ZnMn3(P2O7)2 in R3m / ML-HSE06 / estimated band gap 4.53 eV